Estimates for ideal, clean interfaces

P-3m1 HfSe2(0001) on Cmcm BaPdS2(010) by surrogate r2SCAN+rVV10 -> work of separation per unit area 0.41 J/m^2
Fm-3m TaC(100) on I4/mmm SnF4(001) by surrogate r2SCAN+rVV10 (remark: this method failed a lab check: work of separation) -> work of separation per unit area 1.34 J/m^2